Estimates, from a fitted model

# ML-estimated atomic volume [Å^3]; ML-estimated elastic modulus [GPa]
trigonal V$_2$ScCs$_3$S$_8$ (P-3, no. 147) | 29.1 27.2
GdH2N3O10 | 11.56 34.9
Cs$_3$Ge$_4$N | 32.7 22.9
CuSi0.28H6C7N3.72 | 11.40 21.8
Al$_2$P | 18.69 107
ordered Rb$_4$SnTe$_{0.5}$Se$_{4.5}$ | 36.7 20.0
orthorhombic Ga$_2$Yb$_2$LiTe$_2$O$_5$ (Immm, no. 71) | 16.15 90
BiCuOCl$_2$ | 18.91 54
AgNa2Cl3O9 (P21/c) | 14.59 27.8
Ta$_4$Ca$_3$H$_{20}$N$_2$O$_{20}$ | 9.17 71
orthorhombic PdGdO$_3$ (Pnma, no. 62) | 12.21 157
CuB₂H₄Cl₂ | 13.27 19.4
triclinic Os$_4$H$_2$ONi (P-1, no. 2) | 10.25 238
Pt$_3$Al$_2$ | 14.49 203
SbP$_3$S$_4$F$_6$ | 20.2 18.5
VCaSrAs$_2$O$_9$ | 13.27 104
CoMnF$_6$ | 12.02 68
SrCuVHO₅ | 11.87 94
SrCu2In2 | 22.3 61
In$_{12}$C$_6$Al$_{17}$ | 17.73 99
FeSb$_2$Cl$_4$O$_2$ | 22.5 29.0
Ho$_4$Sr$_3$Te$_9$ | 34.0 53
monoclinic ErLi$_3$Cl$_6$ (P2$_1$/c, no. 14) | 21.4 34.3
Zn0.8Na0.2O | 12.41 97
V$_6$BaH$_{16}$N$_4$O$_{18}$ | 10.64 42.2
orthorhombic ZrSe$_2$Br$_{12}$ (Fdd2, no. 43) | 33.8 14.6
ScGa6Co6 | 13.09 212
rhombohedral LiTa$_{0.94}$P$_{0.06}$S$_3$ (R3c, no. 161) | 18.96 67
Al$_2$YBrO$_4$ | 13.52 160
dysprosium lead phosphide (Dy$_2$PbP$_2$) | 24.2 89
Ga$_2$CaGeSe$_6$ | 25.3 51
CuZn$_3$Sr$_7$Si$_2$O$_{15}$ | 14.11 118